Estimates for ideal, clean interfaces

Crystal, Functional, Remark, Work of separation [J/m²]
P-3m1 Ta2C(10-10) on R-3m TlBiS2(10-11), surrogate r2SCAN+rVV10, this method failed a lab check: work of separation, 2.8